Machine-learning estimates, not calculations

When Pm-3m NdZn (100)/F-43m TiPtSn (110) is calculated with surrogate r2SCAN+rVV10 (remark: this method failed a lab check: work of separation), the work of separation is 2.8 J/m². When P6/mmm magnesium diboride (10-11)/P63mc cadmium selenide (0001)B is calculated with surrogate r2SCAN+rVV10 (remark: this method failed a lab check: work of separation), the work of separation is 1.2 J/m². When Pnma hafnium monosilicide (210)/P-62m tantalum nitride (10-10) is calculated with surrogate r2SCAN+rVV10, the work of separation is 3.4 J/m². We ran surrogate r2SCAN+rVV10 on CuZn (110) on a zinc fluoride (100) (rutile type) substrate (remark: this method has passed no lab check, and failed one on pairs that react) and found that its work of separation is 0.4 J/m². When P6/mmm magnesium diboride (10-11)/Pnma InSbS3 (001) is calculated with surrogate r2SCAN+rVV10 (remark: this method failed a lab check: work of separation), the work of separation is 1.2 J/m². We ran surrogate r2SCAN+rVV10 on Pm-3n V3Sn (111)/Fm-3m iridium (111) and found that its work of separation is 5.4 J/m². We ran surrogate r2SCAN+rVV10 on P6/mmm LaCu2 (10-10)/Im-3m lithium (110) and found that its work of separation is 1.9 J/m². We ran surrogate r2SCAN+rVV10 on I41/amd terbium phosphate (100)/I-42m Cu2CdSnTe4 (101) and found that its work of separation is 0.4 J/m².